Estimates from a network trained on simulations for materials that may not exist (not calculations).

BN(0001) (layered boron nitride structure)/Na(110) interface by ML-r²SCAN+rVV10 (remark: this method failed a lab check) → work of separation 0.20 J m⁻²
LaBaAsO (space group Pmc21), (010) face by ML-r²SCAN → IP 2.49 eV
face-centered tetragonal In, dilute-limit Cu incorporation by ML-r²SCAN → E_sol relative to the pure solute element 0.77 eV
Au2Bi3 (space group P21/m) by ML-r²SCAN+rVV10 → formation enthalpy 0.03 eV per atom
Mo2LaNaO8 (space group I-4) by ML-HSEsol → predicted bandgap energy 4.93 eV
amorphous Si34Ga3Te63 by ML-r²SCAN+D3 (remark: a learned potential made the glass) → formation energy per atom (ΔEf) -0.01 eV per atom
MgPo (space group F-43m), substitutional Se on the Mg site by ML-r²SCAN with HSE06 band edges (remark: further charges may be stable) → (+/0) thermodynamic transition level above the valence band edge 0.47 eV
Sc3RuC4 contact to H-terminated diamond(111) by ML-r²SCAN → interfacial energy γ 0.43 J m⁻²
Pr4O4Se3 (space group Amm2) by ML-r²SCAN → effective mass of electrons 0.254 m₀
C12H12ClFO3 (space group P-1) by ML-r²SCAN+rVV10 → effective mass of electrons 8.0 m₀
Mn3Mg2Sc3 (space group P63/mcm), (0001) face by ML-r²SCAN → r2SCAN-calculated chlorine adsorption energy ΔE_Cl -2.94 eV
Sn6Sb4Rh25Au5 (space group P-6) by ML-HSE → predicted bandgap energy 0.00 eV